Predictions of a model fitted to DFT for real and hypothetical materials (not first-principles results):

[ML-r2SCAN] amorphous Al47Bi39Ca14 oxynitride with 31% N (remark: a learned potential made the glass): static dielectric constant ε0 = 16.5
[ML-r2SCAN with HSE06 band edges] film of RhSi on β-Ga2O3(001) (remark: this method failed a lab check): ΦBn = 0.51 eV